# Approximate values from a learned model (not calculations)

We ran ML-HSE on Ba5Sr5Cu6Ni4S15 (Pm) and found that its estimated energy gap is 1.31 eV. When migration of the zinc interstitial in zinc telluride (ZnTe) (P63mc) (ion charge: 2, path: the easiest) is calculated with ML-r2SCAN on a learned potential's paths, the migration barrier is 0.33 eV. When Nb on As's site in Ba3As14 (P21/c) (in the growth that favours it most) is calculated with ML-r2SCAN+rVV10 with HSE06 band edges (remark: further charges may be stable), the defect formation energy E^f for a mid-gap Fermi level is 3.43 eV. We ran ML-r2SCAN with HSE06's shift on amorphous As14Se71B15 (remark: a learned potential made the glass; this method failed a lab check) and found that its estimated optical band gap Eg from the Tauc plot is 1.67 eV. When the (101) surface of ZrO(SeO4) (Pnma) is calculated with ML-r²SCAN, the valence band maximum below the vacuum level is 7.75 eV. We ran ML-r²SCAN on the (10-1) Co7Ge2 surface (C2/m) and found that its surface energy per unit area is 1.76 J/m². We ran ML-r2SCAN+rVV10 with HSE06 band edges on tetragonal BaTiO3(110) covered by rhombohedral RbLuO2(10-11) and found that its valence band step from the substrate to the film is -0.03 eV. We ran an ML model of a learned potential on amorphous Sc75As25 oxide and found that its specific mass is 3.92 g/cm³. We ran ML-r²SCAN on the (104) Cr2RuRh9 surface (P4/mmm) and found that its surface energy per unit area is 2.36 J/m². When 2L Cr is calculated with ML-r2SCAN+rVV10 (remark: this method failed a lab check), the separation energy per unit area is 0.403 J/m². When Zn0.5625Mg0.4375S0.375Te0.625/GaSb on ZnTe(110) is calculated with ML-HSE06 + SOC (remark: this method failed a lab check), the conduction band step from the first layer to the second layer is -0.06 eV. We ran ML-r2SCAN+D3 on amorphous Si9Sb5Se86 (remark: a learned potential made the glass) and found that its estimated electronic band gap ignoring tail states is 1.60 eV.